# Values estimated by a neural network for materials that may not exist

## Na₄AlZnSi₆ (Imm2, no. 44)
ML-r²SCAN results
average elastic wave velocity vm: 3.71 km s⁻¹